Estimates, from a fitted model

For each compound: ML-estimated volume per atom [Å³]; ML-estimated θ_D [kelvins]; ML-estimated formation enthalpy per atom [eV/atom]; ML-estimated melting point [kelvins]
H1 Li1 Mo1 Ni1 O5: 11.03 410 -1.77 1100
Er1 Li3 O18 P6: 12.08 475 -2.71 1100
B5 Br1 C1 O3 S5: 19.13 275 -1.04 670
PrK3Se8As2: 30.6 161 -0.95 890
Dy1 Ga1 Os1: 18.81 255 -0.51 1800
Cl1 Hg1 Mg1 O1: 17.61 217 -1.74 1000
BaSi₁.₄Ti₀.₆O₅: 13.94 451 -3.30 1700
Zn2SiTe2Se2: 26.4 224 -0.57 1200
Br3 Mo1 N13 Si9: 14.07 541 -1.09 1700
monoclinic B1 H2 K1 O7 Si2 (#4): 11.44 496 -2.51 1000
rhombohedral Al3 Co4 O12 Sc1 (#155): 8.73 727 -2.43 1900
Cs2 Fe3 Hf1 Se6: 27.7 173 -1.01 1400
Br3 Mo1 O15 Yb9: 15.01 317 -3.29 2100
TeHgOF3: 16.16 166 -1.54 650
As2 Fe2 Mg1: 15.65 285 -0.36 1300
Cl3 Cu1 Hg1 K4 O2: 23.6 193 -1.60 790
PrSiOs0.1Ru0.9: 20.2 284 -0.77 1800
Cs4 F12 Ru1 Zn2: 17.46 222 -2.74 950
Fe1 Ge1 O6 P1: 11.61 517 -2.09 1300
H12PtC4Se2Cl4O2: 13.17 198 -0.40 390
GaAuY: 20.3 276 -0.82 1600
B1 H1 O3 Sn1: 12.54 303 -1.82 790
F1 Ge3: 18.80 267 -0.70 670
TaH10SN3O2: 9.77 297 -0.74 560
NdZnB₁.₂₅La₃.₇₅O₁₀: 14.03 385 -3.41 2000
Dy3 Hg2: 26.6 175 -0.49 1500
SrSn3O: 24.5 201 -1.04 970
Bi2 H5 O10 P3: 12.53 271 -1.60 710
Sr2Ni(PO5)2: 12.65 431 -2.55 1400
Cd1 Rh1 Sm1: 21.2 211 -0.60 1300
Cu2 Fe1 K2 S5 Sn1: 22.6 244 -0.82 1000
Cd41 Mn8: 20.7 201 0.03 760